Machine-learning estimates (not simulated directly).

ML-r²SCAN predicts that Ba5Sr18Mg27Pd15 [P3m1, #156] has a minimum plasma frequency of 1.98 eV. ML-r²SCAN gives Ti4Pd5Zn [P4/mmm, #123] a minimum plasma frequency of 3.55 eV. ML-r²SCAN+rVV10 predicts that La6BiSb4 [Cmcm, #63] has a minimum plasma frequency of 1.06 eV. ML-r²SCAN predicts that Y2Co5Re10P25 [P6_3/mmc, #194] has a minimum plasma frequency of 1.13 eV. ML-r²SCAN predicts that VMn3B2 [P6/mmm, #191] has a minimum plasma frequency of 3.13 eV. ML-r²SCAN gives Sc6Rh2Pt [Immm] a minimum plasma frequency of 1.44 eV. ML-r²SCAN gives Ga8Ge [I4/mmm, #139] a minimum plasma frequency of 9.19 eV. ML-r²SCAN+rVV10 predicts that La2AgSb [P4/mmm, #123] has a minimum plasma frequency of 3.09 eV. ML-r²SCAN gives YNiV [Pnma, #62] a minimum plasma frequency of 1.49 eV. ML-r²SCAN predicts that Sc6Mn3Nb4CrCo16 [Pbcm, #57] has a minimum plasma frequency of 1.44 eV. ML-r²SCAN predicts that BaCaCu2Zn2 [P-3m1, #164] has a minimum plasma frequency of 2.98 eV. ML-r²SCAN gives MoGaSb [Fddd] a minimum plasma frequency of 1.35 eV. ML-r²SCAN gives Sr2PtGa4Ge3 [P-4m2] a minimum plasma frequency of 1.57 eV. ML-r²SCAN predicts that Cu2InTe [P4/mmm, #123] has a minimum plasma frequency of 5.52 eV. ML-r²SCAN gives Sc3IrAu2 [Cmmm, #65] a minimum plasma frequency of 4.43 eV. ML-r²SCAN predicts that CoFeZnGa [I-4m2, #119] has a minimum plasma frequency of 3.76 eV. ML-r²SCAN gives Sr3PdIn2 [Cmmm, #65] a minimum plasma frequency of 3.57 eV. ML-r²SCAN gives Au2Pd2Al3 [C2/m, #12] a minimum plasma frequency of 5.48 eV. ML-r²SCAN gives Tm5Co4Si14 [P21/c] a minimum plasma frequency of 1.25 eV. ML-r²SCAN gives Hf2Ir3 [I4/mmm, #139] a minimum plasma frequency of 2.98 eV. ML-r²SCAN gives Y5Zn2In [I4/mcm] a minimum plasma frequency of 1.80 eV. ML-r²SCAN gives LaNiRhSn2 [P4/nmm, #129] a minimum plasma frequency of 2.59 eV. ML-r²SCAN predicts that Sc2Ru2Zn [Immm, #71] has a minimum plasma frequency of 3.21 eV. ML-r²SCAN predicts that Y2ZnIr2 [P4/mbm, #127] has a minimum plasma frequency of 3.29 eV. ML-r²SCAN predicts that V2GaSiPt12 [P3, #143] has a minimum plasma frequency of 1.97 eV. ML-r²SCAN predicts that HfCr2Ga4 [I4/mmm, #139] has a minimum plasma frequency of 1.58 eV. ML-r²SCAN gives NdCuBSc [P4/nmm, #129] a minimum plasma frequency of 2.40 eV. ML-r²SCAN gives ZrMnAs [Immm] a minimum plasma frequency of 2.12 eV. ML-r²SCAN predicts that ZrAg6Cd6 [Immm, #71] has a minimum plasma frequency of 3.80 eV. ML-r²SCAN predicts that Mg3Zr2Ni2 [R-3m, #166] has a minimum plasma frequency of 2.41 eV. ML-r²SCAN gives Rh6ZnGe4 [P-6m2] a minimum plasma frequency of 3.11 eV. ML-r²SCAN predicts that Mg2Ca4GaSn [R-3m, #166] has a minimum plasma frequency of 3.38 eV.